Estimated by a model fitted to DFT

| Crystal | Theory | Remark | Work of separation [J/m²] |
|---|---|---|---|
| WC(101̄1)/BaSiN₂(010) | surrogate r2SCAN+rVV10 | this method failed a lab check: work of separation | 1.25 |
| TiTc(100)/AgI(111)B | surrogate r2SCAN+rVV10 | this method failed a lab check: work of separation | 1.78 |
| Pb(100)/Ta₂C(0001) | surrogate r2SCAN+rVV10 | - | 2.52 |
| Pm-3m MgPd(110) on R-3c PrAlO3(10-14) | surrogate r2SCAN+rVV10 | this method failed a lab check: work of separation | 1.42 |
| ScS(100)/trigonal Pr₂O₃(011̄1) | surrogate r2SCAN+rVV10 | this method failed a lab check: work of separation | 1.09 |
| LaRh₂(110)/TaB₂(0001) | surrogate r2SCAN+rVV10 | - | 4.58 |
| ZnSe(110)/LaTaO₄(001) | surrogate r2SCAN+rVV10 | - | 0.74 |
| I4/mcm Mo5Si3(110) on Fm-3m MnS(100) | surrogate r2SCAN+rVV10 | this method failed a lab check: work of separation | 1.7 |
| CuPd(110) on MgB-ended MgB2(10−14) (aluminium diboride structure) | surrogate r2SCAN+rVV10 | this method has passed no lab check, and failed one on pairs that react | 3.18 |
| CoSi₂(111)/Ga₂Te₅(101) | surrogate r2SCAN+rVV10 | this method failed a lab check: work of separation | 1.07 |
| Fm-3m NaBr(110) on Pnma LaScO3(001) | surrogate r2SCAN+rVV10 | - | 0.98 |
| Lu₂O₃(110)/SrMg₂As₂(101̄1) | surrogate r2SCAN+rVV10 | - | 1.36 |